Machine-learning estimates, not calculations

When tetragonal Ta2Se(001) grown on hexagonal Ni3N(0001) is calculated with surrogate r2SCAN+rVV10, the work per unit area to separate the interface into two free surfaces is 1.6 J/m^2.
When chalcopyrite CuAlTe2(110) grown on orthorhombic ZnSb(010) is calculated with surrogate r2SCAN+rVV10, the work per unit area to separate the interface into two free surfaces is 0.6 J/m^2.